compound & symmetry & theory & me* [m_e] \\
\hline
Cs3SnF6 & Immm & ML-r²SCAN+U & 2.70 \\
monoclinic MgBi2NiO6 & P21/c & ML-r²SCAN+U & 1.47 \\
triclinic C16H22N8NiO10 & P-1 & ML-r²SCAN+rVV10 & 8.5 \\
triclinic Na2CaInAg2F10 & P-1 & ML-r2SCAN & 14.7 \\